{"compound": "GaCo₂Y₆", "space_group": "Immm", "method": "ML-r²SCAN", "elastic shear modulus [GPa]": 30.1}
{"compound": "Zn₃AlY₁₂Sm₄", "space_group": "P6/mmm", "method": "ML-r²SCAN", "elastic shear modulus [GPa]": 28.0}
{"compound": "CoLaSi", "space_group": "P2₁/c", "method": "ML-r²SCAN", "elastic shear modulus [GPa]": 34.7}
{"compound": "InFeCuO₄", "space_group": "P2₁/m", "method": "ML-r2SCAN+U", "elastic shear modulus [GPa]": 53}
{"compound": "BaInSn4", "space_group": "Immm", "method": "ML-r²SCAN", "elastic shear modulus [GPa]": 17.7}
{"compound": "YPr₂Po₃H₃", "space_group": "P6̄m2", "method": "ML-r²SCAN", "elastic shear modulus [GPa]": 36.7}
{"compound": "CrNb₇Mn₄B₆Te₂", "space_group": "Cm", "method": "ML-r²SCAN", "elastic shear modulus [GPa]": 102}
{"compound": "SnY₄Te₇", "space_group": "P3̄m1", "method": "ML-r2SCAN+rVV10", "elastic shear modulus [GPa]": 17.3}
{"compound": "Al₈GaK₃", "space_group": "I4̄m2", "method": "ML-r²SCAN", "elastic shear modulus [GPa]": 26.2}
{"compound": "CuGaS", "space_group": "Cmcm", "method": "ML-r2SCAN+rVV10", "elastic shear modulus [GPa]": 25.9}
{"compound": "Co₂₁Cr₅Zn₂BC₆", "space_group": "Fm3̄m", "method": "ML-r²SCAN", "elastic shear modulus [GPa]": 113}
{"compound": "Ni₄Tc₆SrO₂₇", "space_group": "P4/mbm", "method": "ML-r2SCAN+U", "elastic shear modulus [GPa]": 22.7}